Estimates from a network trained on simulations for materials that may not exist:

P63/mmc PtSb(10-10) on P-31m CaSb2O6(10-11); ML-r2SCAN+rVV10 (remark: this method failed a lab check); separation work 0.69 J/m2
Os(0001)/ML HfS2; ML-r2SCAN+rVV10; energy per unit area to separate the interface into unrelaxed slabs 1.40 J/m2
VCo4Ga3 (I4/mmm); ML-r²SCAN; E_f -0.23 eV/atom
amorphous S62Zn20Ga18 oxide; ML-r2SCAN+rVV10 (remark: a learned potential made the glass); modulus of elasticity in tension 48.3 GPa
C6H9N5O4 (P-1); ML-r2SCAN+rVV10; E_f -0.37 eV/atom
amorphous In89Sr6Si5 oxide; ML-r2SCAN+rVV10 (remark: a learned potential made the glass); density (d) 6.52 g/cm3
triclinic C42H24N4 (P-1, #2); ML-r2SCANh (remark: without LO-TO splitting); highest phonon wavenumber at q = 0 (without LO–TO splitting) 3281 1/cm
Zn2Ga4SiGeO12 (Cm), interstitial Si; ML-HSE (remark: further charges may be stable); (1+/0) level relative to the valence band maximum 3.92 eV
orthorhombic AgPdAuSiSe4 (Iba2, #45), at 300 K; ML-r²SCAN; k_L (no isotope scattering) 0.62 W m-1 K-1
tetragonal LuCuSb2 (P4/nmm, #129); ML-r²SCAN; G 28.7 GPa
cubic RuTeSe (P213, #198); ML-r²SCAN; isotropic average of the lattice thermal conductivity tensor at 300 K without isotopic disorder (phonon Boltzmann equation, r2SCAN meta-GGA) 17.7 W m-1 K-1
orthorhombic RbCdAs (Pnma, #62); ML-HSE; estimated band gap 0.59 eV